Within ML-r2SCAN, the monoclinic RhNO4 (20-1) surface [C2/m, monoclinic] is found to have a valence band maximum below the vacuum level of 6.62 eV.